These calculated values have been blurred a little, so none is exact.

For the Sr3SiO(100)/indium phosphide (110) heterojunction, the conduction offset (film less substrate) expected from approximate r2SCAN+rVV10 with HSE06 band edges is about 0.1 eV.
Note on the tetragonal hafnium oxide (100)/tungsten trioxide (001) heterojunction: conduction offset (film less substrate) with approximate r2SCAN+rVV10 with HSE06 band edges is about 6.5 eV.
Modelling R-3m KErTe2(0001) on Pnnm OsP2(010) (remark: 4f levels left out) with approximate r2SCAN+rVV10 with HSE06 band edges, one finds that the conduction offset (film less substrate) is about 2.28 eV.
Applied to the beryllium oxide (10-10)/lithium arsenide (10-10) heterojunction, approximate r2SCAN+rVV10 with HSE06 band edges gives the conduction offset (film less substrate) as about 3.69 eV.
System: the barium hexafluorogermanate (01-12)/aluminum fluoride (10-14) heterojunction; functional: approximate r2SCAN+rVV10 with HSE06 band edges; conduction offset (film less substrate): about -1.35 eV.
Q: What is the approximate r2SCAN+rVV10 with HSE06 band edges conduction offset (film less substrate) for the lead sulfide (110)/yttrium orthoaluminate (100) heterojunction? A: about -3.6 eV.
Note on the magnesium scandium sulfide (100)/calcium oxide (100) heterojunction: conduction offset (film less substrate) with approximate r2SCAN+rVV10 with HSE06 band edges is -2.0 eV.
